Estimates for ideal, clean interfaces

At the ML-estimated r2SCAN+rVV10 level, hexagonal SrAgP(10-10) with a rhombohedral RbHoS2(10-14) overlayer shows a work of interfacial separation of 0.71 J/m2.

At the ML-estimated r2SCAN+rVV10 level, orthorhombic AlInN2(100) [wurtzite (11-20)] with an orthorhombic Cr3C2(001) overlayer (remark: this method failed a lab check: work of separation) shows a work of interfacial separation of 2.95 J/m2.

According to ML-estimated r2SCAN+rVV10, 3C-Ag(111) with a cubic Pd3Sn(100) overlayer has a work of interfacial separation of 2.81 J/m2.

According to ML-estimated r2SCAN+rVV10, rhombohedral InGaZnO4(11-20) with a tetragonal PdHg(110) overlayer (remark: this method failed a lab check: work of separation) has a work of interfacial separation of 1.11 J/m2.